Surrogate-model predictions

crystal	functional	remark	work of separation [J/m²]
Ru(10-10) (P63/mmc)/TmOI(001) (P4/nmm) interface	ML-r2SCAN+rVV10	this method failed a lab check: work of separation	0.81
Ga(100) (Cmce)/MnS(100) (Fm-3m) interface	ML-r2SCAN+rVV10	this method failed a lab check: work of separation	0.67
NbIr(100) (P4/mmm)/CaSnO3(001) (Pnma) interface	ML-r2SCAN+rVV10	this method failed a lab check: work of separation	3.67
LaMg3(100) (Fm-3m)/PbSb2O6(10-12) (P-31m) interface	ML-r2SCAN+rVV10	this method failed a lab check: work of separation	3.77
NbP(001) (I41md)/FeBO3(10-14) (R-3c) interface	ML-r2SCAN+rVV10	this method failed a lab check: work of separation	2.65
TiIr3(111) (Pm-3m)/YAlO3(110) (Pnma) interface	ML-r2SCAN+rVV10	this method failed a lab check: work of separation	1.82
Au(110) (Fm-3m)/VP(10-10) (P63/mmc) interface	ML-r2SCAN+rVV10	-	2.08
Be(10-10) (P63/mmc)/Hf3AlN(010) (Cmcm) interface	ML-r2SCAN+rVV10	-	3.86
TbMg(110) (Pm-3m)/RbCl(110) (Fm-3m) interface	ML-r2SCAN+rVV10	this method failed a lab check: work of separation	0.47
Pt(111) (Fm-3m)/W5Si3(101) (I4/mcm) interface	ML-r2SCAN+rVV10	-	4.77
P2/c InTaO4(010) on R-3m BaNiF6(10-10)	ML-r2SCAN+rVV10	-	0.56
Cr3C2(100) (Pnma)/Ti3AlN(110) (Pm-3m) interface	ML-r2SCAN+rVV10	-	4.98
I4/mmm NbPd3(101) on P21/m TaSe3(001)	ML-r2SCAN+rVV10	-	2.53
P63/mmc Pt2Si3(0001) on Cmc21 MoP2(111)	ML-r2SCAN+rVV10	-	2.38
Y2BiO2(001) (I4/mmm)/ScPt3(100) (Pm-3m) interface	ML-r2SCAN+rVV10	-	3.63
VB(010) (Cmcm)/ScNiSb(100) (F-43m) interface	ML-r2SCAN+rVV10	this method failed a lab check: work of separation	3.19
Cu(100) (Fm-3m)/Ti5Te4(100) (I4/m) interface	ML-r2SCAN+rVV10	-	1.01
LaCuOSe(102) (P4/nmm)/ThOS(001) (P4/nmm) interface	ML-r2SCAN+rVV10	-	1.01
Ru5Si3(100) (Pbam)/Pd4S(100) (P-421c) interface	ML-r2SCAN+rVV10	-	3.91
Pd3B(010) (Pnma)/Hf3Ge2(110) (P4/mbm) interface	ML-r2SCAN+rVV10	-	4.13
Pt2B(0001) (P63/mmc)/BN(111)B (F-43m) interface	ML-r2SCAN+rVV10	this method failed a lab check: work of separation	1.94
Sc2Si2O7(110) (C2/m)/BaAl2O4(0001) (P6322) interface	ML-r2SCAN+rVV10	-	1.52
Rb2S(111) (Fm-3m)/LaBr3(11-20) (P63/m) interface	ML-r2SCAN+rVV10	-	0.25
Ga(001) (Cmce)/Nb3Sn(100) (Pm-3n) interface	ML-r2SCAN+rVV10	-	3.24